Estimates from a network trained on simulations for known or invented materials (not simulated directly):

ML-DFT (r2SCAN) run on Ti3CaBi2Ra2O12 (P21), (101)-oriented surface finished: surface energy γ = 0.87 J/m²
ML-DFT (r2SCAN) run on AlN (P63mc), Al vacancy (remark: further charges may be stable) finished: (0/+1) level relative to the valence band maximum = 1.34 eV
ML-DFT (r2SCAN) run on Co (Fm-3m), dilute Sn solute finished: enthalpy of solution from the pure element = 0.65 eV
ML-HSE06 with spin-orbit coupling where it matters, over all directions run on ZrCaSr3Ge4O14 (P-62c), carriers: electrons finished: electron band mass = 0.46 m0